Rough figures, taken from calculations and perturbed at random

According to approximate HSE06, Bi on Ge's site next to Ga on Ge's site in diamond-cubic Ge [Fd-3m] has a binding energy E$_{b}$ (Fermi energy at the valence band edge, energy cost of separating the pair) of 0.57 eV.